Estimates, from a fitted model

ML-estimated cell parameter a [Å]:
CsRb2MoF6 (Fm-3m, cubic), 9.06
Ti0.6W0.4B2 (P6/mmm, hexagonal), 3.065
SmHf2Si2 (I4/mmm, tetragonal), 4.306
Hf2CoRu5B2 (P4/mbm, tetragonal), 9.33
Ti3Fe4P4O2 (I4/mmm, tetragonal), 4.976
MgPrZn2 (Fm-3m, cubic), 6.93
GdFe4.32Cr1.68Se6 (P6/mmm, hexagonal), 6.275
K2Co3V2CO11 (P63/m, hexagonal), 7.26
MgAs2Te (Im-3, cubic), 6.69
P4/mnc Pr2Os3Ge5, 10.03
P-3m1 Sm0.6Gd0.4AgZnP2, 4.135
pyrochlore Sm2Ge2O7, 9.94
Cu10Zn2As4S13 (I-43m, cubic), 9.13
TeFeBr6 (P-31c, trigonal), 7.55
Ca3Dy2O5Br2 (I4/mmm, tetragonal), 4.069
Ni3Ge2S2 (R-3m, rhombohedral), 5.815
Ba2Nd2Ti2Co2O11 (P4/mmm, tetragonal), 4.101
Li0.8Na0.2S2P3O12 (R-3c, rhombohedral), 9.48
CaP2H4O4 (P41212, tetragonal), 7.24
CeIrSn4Si2 (P4/mmm, tetragonal), 4.613
P63/mmc YMg5, 7.16
MnZn0.67Fe0.33Cu2Se4 (I-42m, tetragonal), 6.002
Er2Ti1.9Pb0.1O7 (Fd-3m, cubic), 10.31
GdMgSbO (P4/nmm, tetragonal), 4.195